Estimated by a model fitted to DFT

Calculations on matlockite-type BaHBr(001) covered by cubic Nb3Al2C(100) with ML-estimated r²SCAN+rVV10 (remark: this method failed a lab check: work of separation) yield a separation work of 0.59 J/m².